Estimated by a model fitted to DFT

rhombohedral Ni3C(01-12)/cubic Al(111) interface
functional: ML-estimated r2SCAN+rVV10
work of separation (WoS): 4.29 J/m2